Machine-learning estimates, not calculations

Q: What does ML-predicted r2SCAN+rVV10 give for ZrO₂(111) (Fm3̄m) covered by Cu₃AsS₄(010) (Pmn2₁)?
A: The work of separation is 0.7 J/m².

Q: What does ML-predicted r2SCAN+rVV10 give for ZnS(100) (F4̄3m) covered by Gd₃NbO₇(010) (Cmcm)?
A: The work of separation is 1 J/m².

Task: estimate the ML-predicted r2SCAN+rVV10 result for LaVO₄(001) (P2₁/c) covered by TiAl₃(101) (I4/mmm) (remark: this method failed a lab check: work of separation).
Answer: work of separation 1.5 J/m²

Q: What does ML-predicted r2SCAN+rVV10 give for WTe₂(001) (Pmn2₁) covered by ThN(100) (Fm3̄m)?
A: The work of separation is 1.2 J/m².

Q: What does ML-predicted r2SCAN+rVV10 give for Pm-3m LaPd3(110) on Pnma P2O5(100) (remark: this method failed a lab check: work of separation)?
A: The work of separation is 0.9 J/m².

Task: estimate the ML-predicted r2SCAN+rVV10 result for KPrO₂(101̄4) (R3̄m) covered by V(110) (Im3̄m) (remark: this method failed a lab check: work of separation).
Answer: work of separation 1 J/m²

Task: estimate the ML-predicted r2SCAN+rVV10 result for Ti₃AlC(100) (Pm3̄m) covered by TiH₂(112) (I4/mmm).
Answer: work of separation 3.4 J/m²

Q: What does ML-predicted r2SCAN+rVV10 give for VB(010) (Cmcm) covered by TbZn(110) (Pm3̄m)?
A: The work of separation is 3.7 J/m².

Task: estimate the ML-predicted r2SCAN+rVV10 result for Cs₂P₃(111) (Fmmm) covered by Ba₂In₂O₅(100) (Ima2).
Answer: work of separation 1 J/m²

Q: What does ML-predicted r2SCAN+rVV10 give for AgTaF₆(001) (P4₂/mcm) covered by MgTi₂O₅(110) (Cmcm)?
A: The work of separation is 0.8 J/m².

Q: What does ML-predicted r2SCAN+rVV10 give for TaNi₃(010) (Pmmn) covered by Ta₃AlC₂(0001) (P6₃/mmc)?
A: The work of separation is 5.4 J/m².

Q: What does ML-predicted r2SCAN+rVV10 give for I4/mcm Zr2Ni(211) on P63mc CdS(10-10) (remark: this method failed a lab check: work of separation)?
A: The work of separation is 2.1 J/m².

Task: estimate the ML-predicted r2SCAN+rVV10 result for CsPbF₃(100) (Pm3̄m) covered by Co(100) (Fm3̄m) (remark: this method failed a lab check: work of separation).
Answer: work of separation 0.6 J/m²

Task: estimate the ML-predicted r2SCAN+rVV10 result for Ge₄As₂Te₇(0001) (R3̄m) covered by MgCu₂(100) (Fd3̄m) (remark: this method failed a lab check: work of separation).
Answer: work of separation 1.2 J/m²

Task: estimate the ML-predicted r2SCAN+rVV10 result for RbHoS₂(0001) (R3̄m) covered by YSi₂(101̄0) (P6/mmm) (remark: this method failed a lab check: work of separation).
Answer: work of separation 0.3 J/m²

Task: estimate the ML-predicted r2SCAN+rVV10 result for Ta(110) on top of Nb-terminated NbB₂(0001) (remark: this method has passed no lab check, and failed one on pairs that react).
Answer: work of separation 5.6 J/m²

Task: estimate the ML-predicted r2SCAN+rVV10 result for Zr₃Te(110) (I4̄) covered by MnSb(101̄0) (P6₃/mmc).
Answer: work of separation 2.9 J/m²

Q: What does ML-predicted r2SCAN+rVV10 give for P63/mmc Os(0001) on Cmc21 Gd3GaO6(110) (remark: this method failed a lab check: work of separation)?
A: The work of separation is 1.5 J/m².

Q: What does ML-predicted r2SCAN+rVV10 give for RbDyS₂(0001) (R3̄m) covered by Zr₅Te₆(112̄0) (P3̄m1) (remark: this method failed a lab check: work of separation)?
A: The work of separation is 0.3 J/m².

Task: estimate the ML-predicted r2SCAN+rVV10 result for CaSnO₃(0001) (R3̄) covered by Cu₃Au(111) (Pm3̄m) (remark: this method failed a lab check: work of separation).
Answer: work of separation 0.8 J/m²

Q: What does ML-predicted r2SCAN+rVV10 give for HfSiS(001) (P4/nmm) covered by TiIr₃(100) (Pm3̄m)?
A: The work of separation is 2.5 J/m².

Q: What does ML-predicted r2SCAN+rVV10 give for AgScSe₂(0001) (P3̄m1) covered by Fe(100) (Im3̄m) (remark: this method failed a lab check: work of separation)?
A: The work of separation is 1.3 J/m².

Task: estimate the ML-predicted r2SCAN+rVV10 result for Pm-3m Ti3AlC(111) on Pn-3m Cu2O(111) (remark: this method failed a lab check: work of separation).
Answer: work of separation 4.4 J/m²

Q: What does ML-predicted r2SCAN+rVV10 give for YCrO₃(100) (Pnma) covered by TaB₂(101̄1) (P6/mmm) (remark: this method failed a lab check: work of separation)?
A: The work of separation is 1.7 J/m².

Task: estimate the ML-predicted r2SCAN+rVV10 result for CaF₂(111) (Fm3̄m) covered by Pd₂Si(0001) (P6̄2m) (remark: this method failed a lab check: work of separation).
Answer: work of separation 0.5 J/m²

Q: What does ML-predicted r2SCAN+rVV10 give for P6/mmm YB2(11-20) on I-42m Cu2WS4(001) (remark: this method failed a lab check: work of separation)?
A: The work of separation is 1.6 J/m².

Q: What does ML-predicted r2SCAN+rVV10 give for TiSi(001) (Pnma) covered by TaIrTe₄(001) (Pmn2₁)?
A: The work of separation is 0.9 J/m².

Task: estimate the ML-predicted r2SCAN+rVV10 result for Na₂O(110) (Fm3̄m) covered by TlInSe₂(110) (I4/mcm).
Answer: work of separation 1.1 J/m²

Task: estimate the ML-predicted r2SCAN+rVV10 result for TaON(111̄) (P2₁/c) covered by AuZn(100) (Pm3̄m) (remark: this method failed a lab check: work of separation).
Answer: work of separation 1.5 J/m²

Task: estimate the ML-predicted r2SCAN+rVV10 result for Fm-3m LaTe(100) on P63/mmc Tl(0001).
Answer: work of separation 0.9 J/m²

Task: estimate the ML-predicted r2SCAN+rVV10 result for Pnma CoB(001) on R3m ZrCl2(0001) (remark: this method failed a lab check: work of separation).
Answer: work of separation 0.4 J/m²

Task: estimate the ML-predicted r2SCAN+rVV10 result for Ti₃InN(100) (Pm3̄m) covered by HoRh(111) (Pm3̄m).
Answer: work of separation 3.6 J/m²